{"compound": "Sb2O2BrCl", "space_group": "P4mm", "method": "ML-r2SCAN", "clamped-ion permittivity ε∞ computed with the r2SCAN functional": 5.81}
{"compound": "Bi3TaO7", "space_group": "P-1", "method": "ML-r2SCAN", "clamped-ion permittivity ε∞ computed with the r2SCAN functional": 5.75}
{"compound": "BaMgSnSe3", "space_group": "I4mm", "method": "ML-HSE06", "ε∞": 8.2}
{"compound": "SnGa8Ti7O28", "space_group": "P1", "method": "ML-r2SCAN", "clamped-ion permittivity ε∞ computed with the r2SCAN functional": 3.93}